A fitted model's guesses for real and hypothetical materials:

crystal & symmetry & system & theory & remark & ionization potential [eV] \\
\hline
F$_{8}$NiZn$_{3}$ (111) & Pm$\bar{3}$m & - & ML-r²SCAN & - & 7.85 \\
HfZr2Al3N7 & Cmme & (001) surface & ML-r2SCAN+rVV10 & - & 5.21 \\
FeInF6 & P-31c & (11-20) surface & ML-r2SCAN+U & - & 9.53 \\
Tb₂CBr₂ & R3̄m & (101̄7) surface & ML-r2SCAN+rVV10 & 4f levels left out & 4.82 \\